# Surrogate-model predictions for materials that may not exist (not calculations)

VAu in #82 / ML-r²SCAN / estimated E_g: 0.00 eV
Al0.125Ga0.875As0.375P0.625/Al0.875Ga0.125As0.5625P0.4375 heterojunction on a (001) AlAs0.1875P0.8125 substrate / ML-HSE06+SOC (remark: this method failed a lab check) / valence-band offset (first layer minus the second layer): 0.31 eV
Mg5Pd4Zn in P4/mmm, (001) surface / ML-r²SCAN / surface energy per unit area: 1.08 J/m^2
(110) GdPd surface in #63 / ML-r²SCAN / workfunction: 3.04 eV
Ge1−xSnx (x = 0.0625)/Si1−xGex (x = 0.9375) heterojunction on a (001) GaSb substrate / ML-HSE06+SOC (remark: this method failed a lab check) / valence-band offset (first layer minus the second layer): 0.02 eV
Mg8FeSc8Al7O32 in #5 / ML-r²SCAN / ΔH_f: -3.35 eV/atom
amorphous As59Ta41 oxynitride with 20% N / an ML model of a learned potential / density ρ: 5.38 g/cm³
LaCrO4Cl in C2/m, neutral O vacancy, O-rich / ML-r²SCAN / formation energy E_f: 3.37 eV
GaN/InP heterojunction on a (110) AlAs0.5Sb0.5 substrate / ML-HSE06+SOC (remark: this method failed a lab check) / valence-band offset (first layer minus the second layer): -0.23 eV
(117) NiIrSi4 surface in #41 / ML-r²SCAN / workfunction: 4.82 eV
SrB2Se4 in #66 / ML-HSE06 / high-frequency dielectric constant ε_∞: 5.48
amorphous Al2O3–Tl3Si interface / ML-r²SCAN (remark: a learned potential made the glass) / W_sep (unrelaxed): 0.38 J/m^2
KPS in #14 / ML-HSE06 / estimated E_g: 2.77 eV
Ni5Sn12 in P4/mmm, (001) surface / an ML model of the study of adsorption in HSE06+D4 (starting from r2SCAN's structures) / H* adsorption energy ΔE_ads (hybrid DFT, HSE06+D4): 0.42 eV
SrSnV2O8 in #164 / ML-r²SCAN / shear modulus μ: 28.4 GPa
Sc3Sb2Te in #71 / ML-r2SCAN+rVV10 / shear modulus μ: 43.9 GPa
orthorhombic KO(110)/monoclinic TaON(111) / ML-r2SCAN+rVV10 (remark: this method failed a lab check) / work of separation per unit area: 1.08 J/m^2
non-crystalline (In2O3)0.504(HfO2)0.436(SnO2)0.06 / ML-r2SCAN+rVV10 (remark: a learned potential made the glass) / energy of formation from the elements: -2.39 eV/atom
CaHfxSn1−xO3 (x = 0.75)/PbZrO3 heterojunction on a (001) SrTiO3 substrate / an ML model of a dielectric-dependent hybrid+SOC (remark: this method failed a lab check) / conduction-band offset (second layer minus the first layer): -2.24 eV
La2SnS5 in #55, vacant S site, at the chemical potential limit most favorable to the defect / ML-r2SCAN with HSE06 band edges (remark: further charges may be stable) / energy of defect formation with the Fermi level at the gap centre: 0.01 eV
(103) ErNbSi surface in #129 / ML-r²SCAN / surface energy per unit area: 1.81 J/m^2
non-crystalline Ga51Si20Sb29 (at.%) / an ML model of a learned potential / density ρ: 4.89 g/cm³
Ce2N2Se in #164, at T = 300 K / ML-r²SCAN / monoisotopic lattice thermal conductivity: 13.7 W/(m K)
In0.25Al0.4375Ga0.3125N/AlxGa1−xN (x = 0.0625) heterojunction on a (0001) GaN substrate / ML-HSE06+SOC (remark: this method failed a lab check) / valence-band offset (first layer minus the second layer): 0.05 eV
Bi2Te3 monolayer supported on Ag(100) / ML-r2SCAN+rVV10 / W_ad (unrelaxed): 0.82 J/m^2
HgGa4P4Se in R3m, (11-20) surface / ML-RPBE / adsorption energy of atomic oxygen at the GGA-RPBE level: 0.62 eV
non-crystalline As28Sb22S50 (at.%) / ML-r2SCAN+D3 (remark: a learned potential made the glass) / estimated band gap E_g excluding band-tail states: 1.75 eV
CuZn(110) on ZrO2(210) (polar orthorhombic hafnia structure) / ML-r2SCAN+rVV10 (remark: this method failed a lab check) / interface separation energy: 1.03 J/m^2
fcc Ag(110)/cubic ScPdSb(110) / ML-r2SCAN+rVV10 with HSE06 band edges (remark: this method failed a lab check) / n-type SBH: 0.50 eV
copper vanadium telluride in #215, vacant Te site, at the chemical potential limit most favorable to the defect / ML-r2SCAN+rVV10 with HSE06 band edges (remark: further charges may be stable) / energy of defect formation with the Fermi level at the gap centre: 2.89 eV
K(110) in contact with LaPO4(001) / ML-r2SCAN+rVV10 (remark: this method failed a lab check) / interface separation energy: 0.46 J/m^2
LaUO2I2 in #99 / ML-r2SCAN+rVV10 / hole mass: 19.7 mₑ